ML-HSE predicts that Au2P2Se6 (P-4) has an estimated energy band gap of 1.14 eV.
ML-HSE predicts that K2Ga(SO4)F3 (Pbcn) has an estimated energy band gap of 6.97 eV.
ML-HSE gives AlWO3(OH)3 (P6_3) an estimated energy band gap of 5.56 eV.
ML-HSE gives ZrB11S12O54 (P-1) an estimated energy band gap of 1.76 eV.
ML-HSE gives Al8BiAs7 (F-43m) an estimated energy band gap of 1.33 eV.
ML-G0W0 with spin-orbit coupling predicts that Zn3BAsSe3 (C2221) has an estimated energy band gap of 2.48 eV.
ML-HSE predicts that GaAlSi2As2 (Pmn2_1) has an estimated energy band gap of 1.44 eV.
ML-HSE predicts that Zn3Al2GeSe8 (P-4) has an estimated energy band gap of 2.02 eV.
ML-HSE gives AsC3S3 (Pm) an estimated energy band gap of 1.21 eV.
ML-HSE predicts that Sr12Gd3Zr8Pt9O38 (P-6m2) has an estimated energy band gap of 0.06 eV.
ML-HSE gives CsRb3Mg2Ni2 (P-1) an estimated energy band gap of 0.00 eV.
ML-HSE predicts that Cs2GeAs2 (Ibam) has an estimated energy band gap of 1.54 eV.
ML-HSE predicts that SiHg4P2O7F5 (P-1) has an estimated energy band gap of 1.08 eV.
ML-HSE gives Sc2Ti3O7S2 (Cmc2_1) an estimated energy band gap of 2.11 eV.
ML-DD-RSH-CAM with spin-orbit coupling predicts that CdHgTeSe (C2/c) has an estimated energy band gap of 0.96 eV.
ML-HSE predicts that Sr3SnS (Pm-3m) has an estimated energy band gap of 0.05 eV.
ML-HSE predicts that Ac2Sn2S5 (Cmc2_1) has an estimated energy band gap of 1.43 eV.
ML-HSE06+D3 gives TePb7Ti12O32 (Cm) an estimated energy band gap of 2.47 eV.
ML-HSE predicts that Nb6Mo5Si (Immm) has an estimated energy band gap of 0.00 eV.
ML-HSE gives MoO2Cl2·H2O (Pmn2_1) an estimated energy band gap of 3.52 eV.
ML-HSE predicts that Sr3Sm4O9 (P-31c) (remark: 4f levels left out) has an estimated energy band gap of 5.02 eV.
ML-HSE gives Nd3NSe3 (Pnma) (remark: 4f levels left out) an estimated energy band gap of 1.79 eV.
ML-HSE predicts that BeSi2N2 (P3m1) has an estimated energy band gap of 0.98 eV.
ML-HSE gives Sr3NiO4 (Pmn2_1) an estimated energy band gap of 3.59 eV.
ML-HSE gives In8V7O24 (P-1) an estimated energy band gap of 1.48 eV.
ML-HSE predicts that Ni7VO16 (Cmmm) has an estimated energy band gap of 0.00 eV.
ML-HSE gives C6H7K2NO9S (P-1) an estimated energy band gap of 3.52 eV.
ML-GW (G0W0@r2SCAN) predicts that CsSc(BH4)4 (Cmcm) has an estimated energy band gap of 8.73 eV.
ML-HSE predicts that TlZn4Sb3O12 (R3) has an estimated energy band gap of 3.29 eV.
ML-HSE gives BeSiAg3O5 (I-42m) an estimated energy band gap of 0.03 eV.
ML-HSE gives Cu2Sr2MgSn2Te6 (R-3m) an estimated energy band gap of 0.96 eV.
ML-HSE gives YMg3Sc2O6 (C2/m) an estimated energy band gap of 0.00 eV.